{"formula": "Hf₄MnAl₂₇Cu₄Ni₃", "sg": "P6̄m2", "xc": "ML-r2SCAN meta-GGA", "estimated E_gap [eV]": 0.00}
{"formula": "Mn₂IrGa", "sg": "Fm3̄m", "xc": "ML-OFR2", "estimated E_gap [eV]": 0.00}
{"formula": "ZnIn₂TiF₈", "sg": "C2/m", "xc": "ML-r2SCAN+U+rVV10", "estimated E_gap [eV]": 1.69}
{"formula": "Lu₅Cd₄Zr₁₀N₂₀", "sg": "Cm", "xc": "ML-r2SCAN meta-GGA", "estimated E_gap [eV]": 0.00}
{"formula": "Bi₇O₂N₅", "sg": "C2/m", "xc": "ML-DFT (PBEsol)", "estimated E_gap [eV]": 0.00}
{"formula": "Y₂NiTiO₆", "sg": "R3", "xc": "ML-r2SCAN+U", "estimated E_gap [eV]": 3.55}
{"formula": "Mg₅HfN₄", "sg": "C2/m", "xc": "ML-r2SCAN meta-GGA", "estimated E_gap [eV]": 0.00}
{"formula": "AlO₂F·H₂O", "sg": "P1", "xc": "ML-r2SCAN+D4", "estimated E_gap [eV]": 5.43}
{"formula": "Li18Al8In8Te33O6", "sg": "I-4", "xc": "ML-r2SCAN meta-GGA", "estimated E_gap [eV]": 0.71}
{"formula": "Sm₃ZnO", "sg": "Cmcm", "xc": "ML-r2SCAN meta-GGA", "remark": "4f levels left out", "estimated E_gap [eV]": 0.00}
{"formula": "C₁₇H₁₅CdNO₆", "sg": "C2/c", "xc": "ML-r2SCAN+rVV10", "estimated E_gap [eV]": 3.25}
{"formula": "La₃B₄Sb", "sg": "P6̄m2", "xc": "ML-r2SCAN meta-GGA", "estimated E_gap [eV]": 0.00}
{"formula": "Cu₂PtI₃", "sg": "Imm2", "xc": "ML-r2SCAN meta-GGA", "estimated E_gap [eV]": 0.00}
{"formula": "Y₃Zr₃Al₃In₄Ga₆", "sg": "P4/mmm", "xc": "ML-r2SCAN meta-GGA", "estimated E_gap [eV]": 0.00}
{"formula": "BaYCuS₃", "sg": "P1̄", "xc": "ML-r2SCAN meta-GGA", "estimated E_gap [eV]": 1.27}
{"formula": "HfFeCoIn", "sg": "F4̄3m", "xc": "ML-r2SCAN meta-GGA", "estimated E_gap [eV]": 0.00}
{"formula": "CaMn₃O₆", "sg": "C2", "xc": "ML-r2SCAN meta-GGA", "estimated E_gap [eV]": 0.75}
{"formula": "NaMgTiBr₆", "sg": "Cc", "xc": "ML-r2SCAN+U+rVV10", "estimated E_gap [eV]": 1.67}
{"formula": "NbSn₆", "sg": "P6/mmm", "xc": "ML-r2SCAN meta-GGA", "estimated E_gap [eV]": 0.00}
{"formula": "Y₂Al₇Ni₇Ge₈Rh₃", "sg": "P2₁/c", "xc": "ML-r2SCAN meta-GGA", "estimated E_gap [eV]": 0.00}
{"formula": "Ti₅Co₈Rh₂Ge₅", "sg": "Pmm2", "xc": "ML-r2SCAN meta-GGA", "estimated E_gap [eV]": 0.00}
{"formula": "Li6Y4Te3I12Cl12", "sg": "C2/m", "xc": "ML-r2SCAN+rVV10", "estimated E_gap [eV]": 1.33}
{"formula": "Sc₂ZrNiAg₂V₃", "sg": "P3̄1m", "xc": "ML-r2SCAN meta-GGA", "estimated E_gap [eV]": 0.00}
{"formula": "Sc₂CaTe₄", "sg": "Pnma", "xc": "ML-r2SCAN+rVV10", "estimated E_gap [eV]": 0.66}